Estimated by a model fitted to DFT

| Crystal | Method | Remark | Result |
|---|---|---|---|
| I41md TaAs(101)/I4/mcm Zr2Ni(101) interface | ML-estimated r2SCAN+rVV10 | - | interface separation energy 3.31 J/m^2 |
| I4/mmm Pt2Si(101)/P43212 ZnP2(001) interface | ML-estimated r2SCAN+rVV10 | this method failed a lab check: work of separation | interface separation energy 1.53 J/m^2 |
| R-3m HgIn(11-20) on Im-3m V(100) | ML-estimated r2SCAN+rVV10 | - | interface separation energy 2.82 J/m^2 |
| CuAu(101) on Nb2O5(100) (B-type pentoxide structure) | ML-estimated r2SCAN+rVV10 | this method failed a lab check: a work of adhesion's change between two substrates | work of interfacial separation per unit area 0.89 J/m^2 |